Rough figures, taken from calculations and perturbed at random

crystal & space group & case & theory & remark & result \\
\hline
α-quartz SiO2 & P3221 & complex of P on the Si site and an extra, interstitial H atom & approximate HSE06 & - & binding energy (positive if they attract) (between neutral defects) 3.71 eV \\
alpha-Al2O3 & - & F on O's site next to a vacancy of Al & approximate HSE06 & the host may rearrange around F_O–v_Al(+1) & position of the +1/0 level above the VBM 1.52 eV \\
monoclinic HfO2 & P21/c & nearest-neighbor pair of a missing oxygen atom and scandium in place of one hafnium atom & approximate HSE06 & - & binding energy (positive if they attract) (Fermi level at the conduction band's bottom) -0.33 eV \\
InGaZnO4 & P2/m & Hf at a site normally held by In next to Hf occupying one In site, an ordered alloy & approximate HSE06 & - & binding energy in the neutral charge state -0.49 eV \\
4H-SiC & P63mc & nearest-neighbor pair of an O atom at an interstitial site and interstitial F & approximate HSE06 & - & equilibrium binding energy at the valence band's top 1.09 eV \\
wurtzite GaN & - & Al on Ga's site next to interstitial Li & approximate HSE06 & - & binding energy when E_F lies at the conduction band's bottom 0.26 eV \\
B1 MgO & - & 1NN complex of a single Sc atom replacing Mg with Sc on the Mg sublattice & approximate HSE06 & - & binding energy with the Fermi level at mid-gap -0.43 eV \\
monoclinic ZrO2 & - & nearest-neighbor pair of a hydrogen atom at an interstitial site and tantalum at a zirconium site & approximate HSE06 & - & transition level above valence band (+2/0) 3.86 eV \\